crystal  space group  functional  lowest plasma frequency [eV]
LaMg20Ga10Ag6  Cmmm  ML-DFT-r2SCAN  3.27
Be2Au7  P-31m, no. 162  ML-DFT-r2SCAN  6.35
La4Fe2BPdPt3  P6/mmm, no. 191  ML-DFT-r2SCAN  1.72
Y5Sc6Ga14Ni6Pt6  I-4m2, no. 119  ML-DFT-r2SCAN  1.70
YIn2Cu2As2Ru2O5  C2/m, no. 12  ML-DFT-r2SCAN  0.43
MgMn9Co2  Cmme, no. 67  ML-DFT-r2SCAN  1.60
MnGa2Al2  R3m, no. 160  ML-DFT-r2SCAN  2.78
NbRu2  C2/m, no. 12  ML-DFT-r2SCAN  3.78
V2Ni3Pt  Pmm2, no. 25  ML-DFT-r2SCAN  2.46
RuOs3Al4Si2  Amm2, no. 38  ML-DFT-r2SCAN  1.97
Ho4In4Si3Ir7  C2/m, no. 12  ML-DFT-r2SCAN  1.96
La2MnIr3  R-3m  ML-DFT-r2SCAN  3.03